# Values estimated by a neural network for real and hypothetical materials (not calculations)

| formula | space group | system | method | remark | result |
|---|---|---|---|---|---|
| Pt2TlSe3 | P-3m1 | F-on-Se substitution | ML-DD-RSH-CAM | further charges may be stable | transition level above valence band (+1/0) 0.3 eV |
| InP/In0.5625Ga0.4375As0.8125Sb0.1875 grown on InP(001) | - | - | ML-HSE06 + SOC | this method failed a lab check | hole barrier from the first layer into the second -0.7 eV |
| V4Ni6GePd | P-1 | - | ML-r2SCAN meta-GGA | - | bulk modulus 203 GPa |
| MgGeO3 | Cmcm | interstitial S atom, at the allowed chemical potentials that minimize its formation energy | ML-r²SCAN with HSE06 band edges | further charges may be stable | formation energy with Fermi level in mid gap 5.6 eV |
| Au2Rb5Fr5I4Cl4 | Pmm2 | - | ML-r²SCAN+rVV10 | - | bulk modulus 14 GPa |
| Ba3Zn8Ag2Pt3 | P4/mmm | - | ML-r2SCAN meta-GGA | - | plasma frequency 3.8 eV |
| Pb0.53125Ge0.46875/SiGe (Ge fraction 0.25) grown on Si0.03125Ge0.96875(110) | - | - | ML-HSE06 + SOC | this method failed a lab check | hole barrier from the first layer into the second 0.9 eV |
| Ni4LaSe8 | R-3m | - | ML-r2SCAN meta-GGA | - | formation energy -0.6 eV/atom |